{"formula": "BaAu3Al", "sg": "P4/nmm", "xc": "ML-r²SCAN", "universal anisotropy index": 0.93}
{"formula": "Cs4Zr3Se14", "sg": "C2/c", "case": "(110) surface, from the bulk band edges", "xc": "ML-r2SCAN+rVV10", "electron affinity [eV]": 3.03}